Surrogate-model predictions

ML-r2SCAN+rVV10 predicts that TiIr$_{3}$ (100) with a ScB$_{2}$ (0001) overlayer has a work per unit area to separate the interface into two free surfaces of 6.16 J/m2.

ML-r2SCAN+rVV10 gives MgCl$_{2}$ (0001) with an AlSb (110) overlayer a work per unit area to separate the interface into two free surfaces of 0.14 J/m2.

ML-r2SCAN+rVV10 predicts that Sr$_{2}$Nb$_{2}$O$_{7}$ (010) with a MgAu (110) overlayer (remark: this method failed a lab check: work of separation) has a work per unit area to separate the interface into two free surfaces of 0.81 J/m2.

ML-r2SCAN+rVV10 predicts that RuSb$_{2}$ (101) with a VP (10$\bar{1}$0) overlayer (remark: this method failed a lab check: work of separation) has a work per unit area to separate the interface into two free surfaces of 1.82 J/m2.

ML-r2SCAN+rVV10 gives I-42d CuInS2(110) on P-4m2 CdZnTe2(100) [zincblende (110)] a work per unit area to separate the interface into two free surfaces of 0.39 J/m2.

ML-r2SCAN+rVV10 predicts that Ge$_{2}$As$_{2}$Te$_{5}$ (0001) with a PdF$_{4}$ (110) overlayer has a work per unit area to separate the interface into two free surfaces of 0.95 J/m2.

ML-r2SCAN+rVV10 predicts that Im-3m Nb(110) on Im-3m Mo(110) has a work per unit area to separate the interface into two free surfaces of 5.18 J/m2.

ML-r2SCAN+rVV10 predicts that R-3m Ti8C5(0001) on P-3m1 Ta2C(0001) has a work per unit area to separate the interface into two free surfaces of 6.23 J/m2.

ML-r2SCAN+rVV10 predicts that GaAs (100) with a MnAs (10$\bar{1}$0) overlayer (remark: this method failed a lab check: work of separation) has a work per unit area to separate the interface into two free surfaces of 1.51 J/m2.

ML-r2SCAN+rVV10 gives Ru (0001) with a TaAs (001) overlayer a work per unit area to separate the interface into two free surfaces of 5.78 J/m2.

ML-r2SCAN+rVV10 gives VB$_{2}$ (10$\bar{1}$1) with a LaGa$_{2}$ (0001) overlayer a work per unit area to separate the interface into two free surfaces of 2.53 J/m2.

ML-r2SCAN+rVV10 gives DyCl$_{3}$ (010) with a TiSi$_{2}$ (021) [Cmcm] overlayer (remark: this method failed a lab check: work of separation) a work per unit area to separate the interface into two free surfaces of 0.25 J/m2.

ML-r2SCAN+rVV10 gives ZrPtGe (001) with a Ru (0001) overlayer a work per unit area to separate the interface into two free surfaces of 4.13 J/m2.

ML-r2SCAN+rVV10 predicts that Bi$_{2}$Ru$_{2}$O$_{7}$ (100) with a NiGe (001) overlayer has a work per unit area to separate the interface into two free surfaces of 2.35 J/m2.

ML-r2SCAN+rVV10 gives ScAuSn (100) with a Ca (100) overlayer (remark: this method failed a lab check: work of separation) a work per unit area to separate the interface into two free surfaces of 1.84 J/m2.

ML-r2SCAN+rVV10 gives Im-3m Ta(100) on C2/m TiO(20-1) a work per unit area to separate the interface into two free surfaces of 2.86 J/m2.

ML-r2SCAN+rVV10 predicts that Fddd TiGe2(010) on P-6m2 TaN(10-10) has a work per unit area to separate the interface into two free surfaces of 1.39 J/m2.

ML-r2SCAN+rVV10 gives NiSi (111) with a TiB$_{2}$ (10$\bar{1}$1) overlayer a work per unit area to separate the interface into two free surfaces of 3.71 J/m2.

ML-r2SCAN+rVV10 predicts that Pb (110) with a WC (11$\bar{2}$0) overlayer has a work per unit area to separate the interface into two free surfaces of 2.22 J/m2.

ML-r2SCAN+rVV10 predicts that Pm-3m Cu3Au(110) on Pm-3m SrTiO3(110) (remark: this method failed a lab check: work of separation) has a work per unit area to separate the interface into two free surfaces of 1.31 J/m2.

ML-r2SCAN+rVV10 gives P41212 Ti5Si4(100) on Cmcm Nb2B3(010) a work per unit area to separate the interface into two free surfaces of 3.98 J/m2.

ML-r2SCAN+rVV10 predicts that Fm-3m HoAs(100) on P42/mnm RuO2(110) has a work per unit area to separate the interface into two free surfaces of 2.38 J/m2.

ML-r2SCAN+rVV10 predicts that V$_{2}$MoO$_{8}$ (010) with a BaMg$_{2}$Bi$_{2}$ (0001) overlayer has a work per unit area to separate the interface into two free surfaces of 1.66 J/m2.

ML-r2SCAN+rVV10 gives Pnnm Pd2B(101) on P63/mmc Zr(10-10) a work per unit area to separate the interface into two free surfaces of 4.39 J/m2.